Formula & Space group & System & Method & Remark & Result \\
\hline
silver arsenate (Ag$_{3}$AsO$_{4}$) & C2/c, monoclinic & - & ML-HSE06 & - & clamped-ion dielectric permittivity ε(∞) 4.2 \\
amorphous Ge37As16S47 & - & - & an ML model of a learned potential & - & mass density 3.5 g/cc \\
CeCuCd & P$\bar{6}$2m, hexagonal & - & ML-r2SCAN & - & estimated VBM–CBM gap 0.0 eV \\
Sc3ZrFe8 & R3m & (11-20) surface & ML-r2SCAN & - & γ$_{surf}$ 2.3 J/m² \\
Ge/Si$_{0.4375}$Ge$_{0.53125}$Sn$_{0.03125}$ heterojunction, pseudomorphic on Ge(001) & - & - & ML-HSE06 with spin–orbit coupling & this method failed a lab check & valence-band edge of Ge above that of Si$_{0.4375}$Ge$_{0.53125}$Sn$_{0.03125}$ 0.2 eV \\
stannite-type Cu$_{2}$CdSnTe$_{4}$ & - & Li on the Cd site (LiCd) & ML-r²SCAN+rVV10 with HSE06 band edges & further charges may be stable & donor level (+/0) above E$_{v}$ 0.0 eV \\
AsSe$_{2}$ & C2/m, monoclinic & (20$\bar{1}$) slab & ML-r²SCAN+D4 & - & ionisation energy 5.2 eV \\
Zr$_{3}$FeO & Cmcm, orthorhombic & (130) slab & ML-RPBE & - & DFT-RPBE adsorption energy E$_{ads}$ of H -1.0 eV \\
Pt (001)/LiTaO$_{3}$ (10$\bar{1}$0) (lithium niobate structure) interface & - & - & ML-r²SCAN+rVV10 with HSE06 band edges & - & electron Schottky barrier 2.2 eV \\
amorphous Ta40W22Zr21La17 oxide & - & - & ML-r²SCAN+rVV10 & a learned potential made the glass & Young's modulus (Y) 75 GPa \\
a-Si$_{43}$Al$_{7}$Se$_{50}$ & - & - & ML-r²SCAN+rVV10 & a learned potential made the glass & formation energy per atom (E$_{form}$) -0.3 eV/atom \\
amorphous 69.3SiO$_{2}$–25.5Al$_{2}$O$_{3}$–5.2Nb$_{2}$O$_{5}$ (mol%) & - & - & ML-r²SCAN+rVV10 & a learned potential made the glass & mass density 2.7 g/cc \\
FrCs2Th3Ag3Po9 & Cmcm & (130) surface, from the bulk band edges & ML-HSE06 & - & ionisation energy 4.3 eV \\
ordered YAg$_{3}$Se$_{1.5}$S$_{1.5}$ & R$\bar{3}$, rhombohedral & - & ML-r2SCAN & - & low-frequency dielectric constant 19 \\
CaGaAsTe & Pca2$_{1}$, orthorhombic & - & ML-r2SCAN & - & clamped-ion dielectric permittivity ε(∞) 9 \\
AlGeO$_{3}$ & P$\bar{3}$1m, trigonal & (2$\bar{1}$$\bar{1}$1) slab, from the bulk band edges & ML-HSE06 & - & ionisation energy 7.9 eV \\
ordered Hf$_{0.25}$Ti$_{0.75}$Te$_{2}$O$_{6}$ & Pna2$_{1}$, orthorhombic & - & ML-r²SCAN+rVV10 & - & formation energy -1.9 eV/atom \\
CuGa$_{3}$As$_{2}$Se$_{2}$ & P$\bar{4}$m2, tetragonal & Co on the As site (CoAs) & ML-r²SCAN with HSE06 band edges & further charges may be stable & acceptor level (0/-) above E$_{v}$ 0.3 eV \\
Ca3Ni2Ag & P-3m1 & (0001) surface & ML-r²SCAN+rVV10 & - & work function φ 2.9 eV \\
MnAl$_{10}$ & Fd$\bar{3}$m, cubic & - & ML-r2SCAN & - & intraband plasma frequency 3.1 eV \\
Pd5Se4 & I4/m & - & ML-r2SCAN & - & formation energy -0.3 eV/atom \\
PtNi$_{20}$Zn$_{2}$B$_{6}$ & Fm$\bar{3}$m, cubic & (111) slab & ML-RPBE & - & DFT-RPBE adsorption energy E$_{ads}$ of O 0.2 eV \\
a-Zr$_{38}$B$_{23}$Si$_{39}$ (3.079 g/cm3) & - & - & ML-r²SCAN+rVV10 & a learned potential made the glass & Young's modulus (Y) 224 GPa \\
NbRh$_{4}$Sb & I4/mmm, tetragonal & - & ML-r²SCAN+rVV10 & - & intraband plasma frequency 3.5 eV \\
amorphous 72.6HfO$_{2}$–16.6Lu$_{2}$O$_{3}$–7Al$_{2}$O$_{3}$–3.8Nb$_{2}$O$_{5}$ (mol%) & - & - & ML-r²SCAN+rVV10 & a learned potential made the glass & mass density 8.6 g/cc \\
copper manganese antimonide (MnCuSb) & F$\bar{4}$3m, cubic & - & ML-HSE06 & - & estimated VBM–CBM gap 0.1 eV \\
a-Ge$_{55}$Si$_{15}$Se$_{10}$Ba$_{20}$ & - & - & ML-r²SCAN+rVV10 & a learned potential made the glass & formation energy per atom (E$_{form}$) -0.4 eV/atom \\
Ce$_{2}$MnN$_{3}$ & Immm, orthorhombic & (121) slab & ML-r2SCAN & - & work function φ 2.8 eV \\
a-Ge$_{45}$Si$_{17}$Te$_{20}$Se$_{18}$ & - & - & ML-HSE06 & a learned potential made the glass & estimated electronic gap not counting tail states 1.5 eV \\
Zn$_{3}$Ni$_{4}$ScTi$_{8}$O$_{24}$ & R3, rhombohedral & neutral O vacancy defect (VO), O-rich & ML-r2SCAN & - & defect formation energy 5.1 eV \\
Si$_{4}$H$_{14}$N$_{12}$O$_{2}$ & P2$_{1}$/c, monoclinic & - & ML-HSE06 & - & estimated VBM–CBM gap 6.0 eV \\
F$_{13}$H$_{13}$P$_{5}$O & P$\bar{1}$, triclinic & - & ML-r²SCAN+rVV10 & - & CBM effective mass 6 m0 \\